Estimated by a model fitted to DFT

formula; functional; remark; work of separation [J m⁻²]
Na(111) on ScAl3(111); ML-predicted r2SCAN+rVV10; -; 1
CoSi2(111) on Yb(111); ML-predicted r2SCAN+rVV10; -; 3.3
Ta3AlC2(0001) on zinc-blende BN(111)B; ML-predicted r2SCAN+rVV10; this method failed a lab check: work of separation; 3.2
Pm-3m BaNbO3(111) on P63/mmc K3P(10-10); ML-predicted r2SCAN+rVV10; this method failed a lab check: work of separation; 1.2
TiN(100) on BaO2(001); ML-predicted r2SCAN+rVV10; this method failed a lab check: work of separation; 1.5
HfH2(101) on AlGaN2(100) [wurtzite (11-20)]; ML-predicted r2SCAN+rVV10; this method failed a lab check: work of separation; 2
Pm-3m Ti3AlN(111) on P4/mmm PdHg(101); ML-predicted r2SCAN+rVV10; -; 3.4
Cu15Si4(100) on Ca4P2O(001); ML-predicted r2SCAN+rVV10; this method failed a lab check: work of separation; 1.7
LuIr2(111) on LaPt2(111); ML-predicted r2SCAN+rVV10; -; 4.6
SbI3(01-12) on ZnSb(100); ML-predicted r2SCAN+rVV10; -; 0.5
Th(100) on Pt2Si(101); ML-predicted r2SCAN+rVV10; -; 3.7
PdGe(101) on HfB2(11-20); ML-predicted r2SCAN+rVV10; -; 3.2
Pm-3n Mo3Ge(100) on Pm-3m TbMg(100); ML-predicted r2SCAN+rVV10; -; 3.1
Rh2P(100) on LaRu2(111); ML-predicted r2SCAN+rVV10; -; 3.5
Th(100) on ThGe(100); ML-predicted r2SCAN+rVV10; -; 2.3
Ag(111) on Nb3Au(110); ML-predicted r2SCAN+rVV10; -; 2.9
MgSiAs2(101) on MgSb2O6(101); ML-predicted r2SCAN+rVV10; -; 1.4
Y2BiO2(001) on MgAg(110); ML-predicted r2SCAN+rVV10; -; 1.9
Ti4O5(100) on Ta(100); ML-predicted r2SCAN+rVV10; -; 3.1
TiGe2(111) on NbB2(0001); ML-predicted r2SCAN+rVV10; -; 3.9
HfTe5(010) on MgBr2(0001); ML-predicted r2SCAN+rVV10; this method failed a lab check: work of separation; 0.2
TiRu(100) on MoC(11-20); ML-predicted r2SCAN+rVV10; -; 4.6
NiSi2(111) on Si2N2O(010); ML-predicted r2SCAN+rVV10; this method failed a lab check: work of separation; 1.8
interface between CuPd(110) and Ca-terminated CaZrO3(010); ML-predicted r2SCAN+rVV10; this method failed a lab check: a work of adhesion's change between two substrates; 1.2
Fm-3m HoN(100) on P42/mnm MgF2(100); ML-predicted r2SCAN+rVV10; -; 0.5
Ni3B(010) on Se(10-10); ML-predicted r2SCAN+rVV10; this method failed a lab check: work of separation; 3.4
Fm-3m LaMg3(111) on P-6m2 MoC(10-10); ML-predicted r2SCAN+rVV10; -; 3.3
Cu(111) on Hf3AlN(010); ML-predicted r2SCAN+rVV10; -; 4
Na2HgO2(110) on Ag2BaSnS4(001); ML-predicted r2SCAN+rVV10; -; 0.3
interface between CoAl(110) and polar orthorhombic hafnia-type ZrO2(100); ML-predicted r2SCAN+rVV10; this method failed a lab check: a work of adhesion's change between two substrates; 1.5
GdAlO3(110) on LiNbO2(0001); ML-predicted r2SCAN+rVV10; -; 1.7
YbHg(110) on cubic TaN(100); ML-predicted r2SCAN+rVV10; -; 1.8